Machine-learning estimates for possibly hypothetical materials (not simulated directly).

When Li_Mg in MgO10Si2V2 (P21/c) is calculated with ML-DD-RSH-CAM (remark: further charges may be stable), the (0/−) level relative to the valence band maximum is 2.2 eV.
We ran ML-DD-RSH-CAM on Al on C's site in BC2N (Pmm2) (remark: further charges may be stable) and found that its (0/−) level relative to the valence band maximum is 1.3 eV.
We ran ML-DD-RSH-CAM on Li_Sn in SeSn (Pnma) (remark: further charges may be stable) and found that its (0/−) level relative to the valence band maximum is 0.0 eV.
We ran ML-r2SCAN with HSE06 band edges on Ni_Ti in O2Ti (C2/m) (remark: further charges may be stable) and found that its (0/−) level relative to the valence band maximum is 1.8 eV.